Surrogate-model predictions

According to ML-DFT-HSE06, the scandium–tin complex (Sc_Al–Sn_Al) in corundum (aluminum(III) oxide) (remark: shallow levels aren't counted) has a (2-/3-) CTL above the VBM of 7.88 eV.